Neural-network predictions for materials that may not exist:

When a trigonal Ni2In3 (01-11)/tetragonal Ga2AsP (100) [zincblende (110)] stack is calculated with ML-r2SCAN+rVV10 (remark: this method failed a lab check), the ideal work of separation is 1.2 J/m^2.

When F-43m NbFeSb(110) on Pna21 BeSiN2(010) is calculated with ML-r2SCAN+rVV10 (remark: this method failed a lab check), the ideal work of separation is 2.1 J/m^2.

We ran ML-r2SCAN+rVV10 on a face-centered cubic Au (111)/tetragonal CuGaTe2 (110) stack (remark: this method failed a lab check) and found that its ideal work of separation is 1.0 J/m^2.

When a tetragonal NbP (103)/rhombohedral AlF3 (0001) stack, lattice match 2 is calculated with ML-r2SCAN+rVV10 (remark: this method failed a lab check), the ideal work of separation is 0.8 J/m^2.

When a tetragonal InGaSb2 (100) [zincblende (110)]/trigonal La2O3 (0001) stack, lattice match 3 is calculated with ML-r2SCAN+rVV10 (remark: this method failed a lab check), the ideal work of separation is 0.5 J/m^2.

We ran ML-r2SCAN+rVV10 on a trigonal SrSb2O6 (10-11)/K2NiF4-type Ba2ZrS4 (001) stack (remark: this method failed a lab check) and found that its ideal work of separation is 1.0 J/m^2.

We ran ML-r2SCAN+rVV10 on a hexagonal LaSeF (0001)/L12 NbRh3 (110) stack (remark: this method failed a lab check) and found that its ideal work of separation is 2.0 J/m^2.

We ran ML-r2SCAN+rVV10 on a cubic YPt3 (100)/bixbyite Gd2O3 (110) stack (remark: this method failed a lab check) and found that its ideal work of separation is 1.9 J/m^2.

When a tetragonal NbAs (001)/orthorhombic Bi2TeO6 (010) stack is calculated with ML-r2SCAN+rVV10 (remark: this method failed a lab check), the ideal work of separation is 4.1 J/m^2.

When a cubic RuAl (100)/trigonal BiPO4 (10-10) stack is calculated with ML-r2SCAN+rVV10 (remark: this method failed a lab check), the ideal work of separation is 1.5 J/m^2.

When a cubic CsF (110)/cubic Cu3NbS4 (110) stack is calculated with ML-r2SCAN+rVV10 (remark: this method failed a lab check), the ideal work of separation is 0.7 J/m^2.

We ran ML-r2SCAN+rVV10 on a trigonal Si3N4 (10-10)/cubic Y2O3 (110) stack (remark: this method failed a lab check) and found that its ideal work of separation is 2.8 J/m^2.

We ran ML-r2SCAN+rVV10 on a cubic Bi4Si3O12 (110)/trigonal Ge2Sb2Te5 (0001) stack (remark: this method failed a lab check) and found that its ideal work of separation is 0.2 J/m^2.

When a cubic ZrN (100)/cubic antiperovskite Ca3PN (100) stack is calculated with ML-r2SCAN+rVV10 (remark: this method failed a lab check), the ideal work of separation is 1.2 J/m^2.

We ran ML-r2SCAN+rVV10 on a body-centered cubic Ta (111)/full-Heusler Co2MnAl (111) stack, lattice match 2 (remark: this method failed a lab check) and found that its ideal work of separation is 5.8 J/m^2.

When a tetragonal Sn (101)/hexagonal Ta4AlC3 (0001) stack is calculated with ML-r2SCAN+rVV10 (remark: this method failed a lab check), the ideal work of separation is 3.1 J/m^2.

We ran ML-r2SCAN+rVV10 on P-3m1 Ge2Sb2Te5(0001) on P63/mmc K3Sb(0001) (remark: this method failed a lab check) and found that its ideal work of separation is 0.4 J/m^2.

We ran ML-r2SCAN+rVV10 on a B1 HoAs (100)/body-centered cubic Mo (111) stack (remark: this method failed a lab check) and found that its ideal work of separation is 2.4 J/m^2.

When a hexagonal Ru (0001)/tetragonal TlAlF4 (001) stack is calculated with ML-r2SCAN+rVV10 (remark: this method failed a lab check), the ideal work of separation is 0.4 J/m^2.

We ran ML-r2SCAN+rVV10 on P41212 SiO2(001) on Fm-3m MnS(100) (remark: this method failed a lab check) and found that its ideal work of separation is 1.5 J/m^2.

We ran ML-r2SCAN+rVV10 on a cubic Ge (110)/cubic SrTiO3 (100) stack (remark: this method failed a lab check) and found that its ideal work of separation is 0.8 J/m^2.

When an orthorhombic IrSi (101)/B1 MgO (100) stack, lattice match 2 is calculated with ML-r2SCAN+rVV10 (remark: this method failed a lab check), the ideal work of separation is 0.9 J/m^2.

When an orthorhombic CaCl2 (010)/orthorhombic Ag3AsS4 (010) stack is calculated with ML-r2SCAN+rVV10 (remark: this method failed a lab check), the ideal work of separation is 0.4 J/m^2.

We ran ML-r2SCAN+rVV10 on a cubic TiN (100)/hexagonal perovskite Ba5Ta4O15 (0001) stack (remark: this method failed a lab check) and found that its ideal work of separation is 0.7 J/m^2.